Surrogate-model predictions

ML-r2SCAN predicts that Ge migration by the interstitial mechanism in AlN in P63mc (wurtzite, charge +2) has a migration enthalpy of 1.04 eV.

ML-predicted HSE06 predicts that C migration by the interstitial mechanism in ZnSe in F-43m (zinc-blende, charge -2) has a migration energy of 1.18 eV.

surrogate HSE06 gives a chlorine atom at an interstitial site beside substitutional carbon on the oxygen sublattice in beta-Ga2O3 in C2/m a pair binding energy (C_O(0) + Cl_i(0) → C_O–Cl_i(0)) of 1.01 eV.

ML-estimated HSE06 predicts that F at an O site next to a Si atom occupying an O site in monoclinic HfO2 in P21/c has a binding energy of the +7 complex of -1.1 eV.

ML-predicted HSE06 gives N on the S site paired with an extra, interstitial Cu atom in bulk 2H-MoS2 an energy gain upon N_S(-1) + Cu_i(+1) → N_S–Cu_i(0) of 1.18 eV.

ML-estimated HSE06 predicts that Hf on Ga's site next to interstitial Li in crystalline InGaZnO4, with Ga and Zn ordered in rows has a complex binding energy with E_F at mid-gap of -0.22 eV.

estimated HSE06 predicts that the F-on-O substitution in the first coordination shell of La occupying one O site in rhombohedral LaAlO3 has a binding energy in the neutral charge state of 0.73 eV.

ML-HSE06 predicts that the Ca_In-Y_In complex in c-In2O3 (remark: shallow levels aren't counted) has a ε(+1/0) referenced to the valence band edge of 0.42 eV.

ML-estimated HSE06 predicts that the N_O-V_Zr complex in HfZrO4 in Pc (an ordered alloy) (remark: shallow levels aren't counted) has a thermodynamic charge transition level (0/-1) from the valence band of 2.52 eV.

ML-estimated HSE06 gives a complex of fluorine on the nitrogen site and substitutional fluorine on the nitrogen sublattice in h-BN a pair binding energy at total charge +4 of -2.83 eV.

surrogate HSE06 gives an interstitial F atom as a nearest neighbour of substitutional Pd on the C site in 3C-SiC an association energy for Pd_C(+1) + F_i(+1) → Pd_C–F_i(+2) of 1.29 eV.

ML-estimated HSE06 gives the F_i-Ni_i complex in wurtzite GaN (remark: shallow levels aren't counted) an energy of the +1/0 transition above the valence band top of 1.3 eV.

estimated HSE06 predicts that the Na_Si-P_O complex in hafnon, HfSiO4 (remark: shallow levels aren't counted) has an energy of the +1/0 transition above the valence band top of 3.12 eV.

ML-estimated HSE06 gives the W interstitial carrying total charge +1 in orthorhombic Si2N2O an energy barrier for diffusion (excluding formation) of 0.82 eV.

surrogate HSE06 predicts that a V_Al vacancy next to an extra, interstitial Fe atom in α-Al2O3 in R-3c has a pair binding energy (v_Al(-3) + Fe_i(+1) → v_Al–Fe_i(-2)) of 2.53 eV.

ML-estimated HSE06 predicts that the first-neighbour pair formed by the H_i defect and Li occupying one Y site in bixbyite Y2O3 has a binding energy (positive if they attract) (Li_Y(-2) + H_i(+1) → Li_Y–H_i(-1)) of 1.27 eV.

estimated HSE06 gives the nearest-neighbour pair of Bi occupying one C site and an interstitial C atom in diamond (remark: shallow levels aren't counted) a location of ε(+2/+1) above the valence band edge of 0.12 eV.

estimated HSE06 gives mobile interstitial Ga in charge state +3 in CaF2 (fluorite-type) a migration barrier of 1.81 eV.

estimated r2SCAN predicts that substitutional C on the As sublattice diffusing with a As vacancy carrying total charge 0 in GaAs in F-43m (zinc-blende) has a migration barrier of 2.62 eV.

estimated r2SCAN gives migration of interstitial helium in CdTe in F-43m (zinc-blende, charge 0) a migration barrier of 0.59 eV.

ML-predicted HSE06 gives an interstitial vanadium atom complexed with an interstitial manganese atom in silicon an E$_{bind}$ (Mn$_{\mathrm{i}}^{0}$ + vanadium$_{\mathrm{i}}^{0}$ -> (Mn$_{\mathrm{i}}$-vanadium$_{\mathrm{i}}$)$^{0}$, energy cost of separating the pair) of 1.29 eV.

ML-predicted HSE06 gives Mn_int, q = +1 in TiO2 (anatase) a migration barrier of 0.92 eV.

surrogate HSE06 predicts that the nearest-neighbour pair of the Hf-on-Si substitution and the P_N substitutional defect in beta-Si3N4 in P63/m has an energy released by the reaction Hf_Si(0) + P_N(+2) + 2 h⁺ → Hf_Si–P_N(+4) of 1.54 eV.

ML-HSE06 gives the F_O-Li_i pair in alpha-quartz SiO2 in P3221 a neutral complex dissociation energy of 4.28 eV.